Estimated by a model fitted to DFT

Compound, Space group, Case, Functional, Hopping barrier for long-range diffusion [eV]
ZnTe, -, "Pt interstitial, q = +1, zinc-blende", surrogate HSE06, 0.42
HfO2, P21/c, "Ru migration by the interstitial mechanism, monoclinic, charge +1", ML-predicted r2SCAN, 3.1